Compound	Space group	System	Theory	Remark	Result
K₃Cd₂RhO₆	C2/m	-	ML-r2SCAN	-	formation energy -1.28 eV per atom
P1̄ HfZrO₄(110) [baddeleyite (110)]/P4/nmm LaOF(100) stack, lattice match 2	-	-	ML-r2SCAN+rVV10 with HSE06 band edges	-	valence offset (film less substrate) 0.21 eV
TiRu₄Si₅	P4/mmm	-	ML-r2SCAN	-	plasma frequency 4.52 eV
P6₃/mmc Hf(0001)/Pnma TiSi(110) junction	-	-	ML-r2SCAN+rVV10	this method failed a lab check	work of separation 3.54 J/m²
Cs₃ReO₅	Cmcm	neutral vacancy on the Re sublattice, Re-rich regime	ML-r2SCAN	-	formation energy 10.32 eV
melt-quenched amorphous B₀.₈Hf₀.₂O₁.₆	-	-	ML-r2SCAN with HSE06's shift	a learned potential made the glass; this method failed a lab check	estimated Tauc gap 6.53 eV
I4/mmm In(001) on C2/c Y2MoO6(010)	-	-	ML-r2SCAN+rVV10	this method failed a lab check	work of separation 0.54 J/m²
Y4P3F	Cmmm	-	ML-r2SCAN+rVV10	-	bulk modulus 90 GPa